Machine-learning estimates, not calculations

compound, functional, remark, work of separation W_sep [J m-2]
Cmcm ZrSi2(021) on R-3m PtCoO2(11-20), ML-predicted r²SCAN+rVV10, -, 3
Ni (110) (Fm-3m)/InTaO4 (110) (P2/c), ML-predicted r²SCAN+rVV10, this method failed a lab check: work of separation, 1.6
Na (110) (Im-3m)/TiTc (100) (Pm-3m), ML-predicted r²SCAN+rVV10, -, 1.4
Ta5B6 (010) (Cmmm)/Pd2B (010) (Pnnm), ML-predicted r²SCAN+rVV10, -, 3.2
Sb (0001)/TiB (210), ML-predicted r²SCAN+rVV10, "this method has passed no lab check, and failed one on pairs that react", 1.9
CoB (001) (Pnma)/Bi (0001) (R-3m), ML-predicted r²SCAN+rVV10, -, 1.6
TiN (100) (Fm-3m)/Fe4N (100) (Pm-3m), ML-predicted r²SCAN+rVV10, -, 3.2
Ba2ZrS4 (001) (I4/mmm)/Pd3P2S8 (0001) (P-3m1), ML-predicted r²SCAN+rVV10, -, 0.2
Au (100) (Fm-3m)/BaCu2O2 (001) (I4_1/amd), ML-predicted r²SCAN+rVV10, this method failed a lab check: work of separation, 1.4
TaSi2 (0001) (P6_422)/NbSe2 (0001) (P6_3/mmc), ML-predicted r²SCAN+rVV10, -, 1.4
Cd (0001) (P6_3/mmc)/Zr3GeO8 (101) (I-42m), ML-predicted r²SCAN+rVV10, this method failed a lab check: work of separation, 0.9
V2GaC (0001) (P6_3/mmc)/TiRu (100) (Pm-3m), ML-predicted r²SCAN+rVV10, -, 5.1
Pm-3n V3Ge(110) on P-6m2 WN(10-12), ML-predicted r²SCAN+rVV10, -, 5.7
Sc (0001)/Si-ended Ti3SiC2 (0001), ML-predicted r²SCAN+rVV10, "this method has passed no lab check, and failed one on pairs that react", 4.1
Fm-3m ErAs(100) on Pnma Sr2Sn(001), ML-predicted r²SCAN+rVV10, this method failed a lab check: work of separation, 0.9
LaZn5 (0001) (P6/mmm)/NdGa2 (0001) (P6/mmm), ML-predicted r²SCAN+rVV10, -, 2.5
LaOS (110) (Cmce)/GeTe (11-20) (R3m), ML-predicted r²SCAN+rVV10, -, 0.7
Ru7B3 (10-10) (P6_3mc)/Bi (01-12) (R-3m), ML-predicted r²SCAN+rVV10, -, 2.5
Fm-3m KCl(110) on Immm Rb2PtS2(011), ML-predicted r²SCAN+rVV10, -, 0.5
Ti6O (0001) (P-31c)/Ta6S (001) (C2/c), ML-predicted r²SCAN+rVV10, -, 4.4
Fd-3m ZrMo2(111) on Ibam Ti6Ge5(110), ML-predicted r²SCAN+rVV10, -, 4.5
R-3m LaCuO2(01-12) on Pnma GeSe(100), ML-predicted r²SCAN+rVV10, -, 0.6
ZrSi2 (010) (Cmcm)/Cs2SnCl6 (100) (Fm-3m), ML-predicted r²SCAN+rVV10, this method failed a lab check: work of separation, 0.4
Zr2Se (110) (Pnnm)/La (111) (Fm-3m), ML-predicted r²SCAN+rVV10, -, 2.2
LaTe (100) (Fm-3m)/CuAu3 (100) (Pm-3m), ML-predicted r²SCAN+rVV10, -, 1.8
P4/nmm ZrSiSe(001) on Pnma ZrPtGe(101), ML-predicted r²SCAN+rVV10, -, 1.1
NbIr (110) (P4/mmm)/K2PdCl6 (110) (Fm-3m), ML-predicted r²SCAN+rVV10, this method failed a lab check: work of separation, 1.9
NbSi2 (0001) (P6_222)/K2PdCl4 (100) (P4/mmm), ML-predicted r²SCAN+rVV10, this method failed a lab check: work of separation, 0.8
Pm-3m TbHg(111) on P-3m1 SrMg2Sb2(0001), ML-predicted r²SCAN+rVV10, this method failed a lab check: work of separation, 1.3
ScTe (10-10) (P6_3/mmc)/YSi (001) (Cmcm), ML-predicted r²SCAN+rVV10, -, 0.7
TaB2 (0001) (P6/mmm)/Si2N2O (100) (Cmc2_1), ML-predicted r²SCAN+rVV10, this method failed a lab check: work of separation, 3.5
Ta3AlC2 (0001) (P6_3/mmc)/CaAl4O7 (110) (C2/c), ML-predicted r²SCAN+rVV10, this method failed a lab check: work of separation, 2